formula & symmetry & case & functional & remark & result \\
\hline
K$_2$Co$_3$Sb$_2$O$_8$(OH)$_2$ & C2/m & - & ML-r²SCAN+U & - & vibrational Helmholtz energy A$_{vib}$ at 600 K -24 meV atom⁻¹ \\
CoNi$_3$Be$_5$ & I4mm & - & ML-r²SCAN & - & absorptive part of the interband relative permittivity at 1 eV 36.1 \\
MgHf$_3$Ru$_4$ & Pmmm & - & ML-r²SCAN & probably metallic, and in good metals electrons carry most of the heat & κ$_{ph}$,min 0.91 W/m-K \\
Ge2H5IN6PbS & P21/c & - & ML-r²SCAN+rVV10 & - & energy distance from the lowest conduction band to the next 0.05 eV \\
LiNi$_2$TiSe$_6$ & P$\bar{3}$m1 & neutral point defect v$_{\mathrm{Se}}$, Se-rich growth conditions & ML-r²SCAN+rVV10 & - & change in total magnetization 0.19 μB \\
Ca$_3$In$_2$P$_4$ & Pnnm & - & ML-r²SCAN & - & ionic dielectric constant ε$_{ion}$ 9.4 \\
SrRa$_4$S$_5$ & C2/m & at 300 kelvin & ML-r²SCAN & - & 100 × κ$_C$/(κ$_P$ + κ$_C$) 4.2 \\
Sm2RuS2O4 & P1 & at 300 K & ML-r²SCAN & - & heat-capacity-weighted phonon–phonon linewidth in per cent of frequency 2.40 \\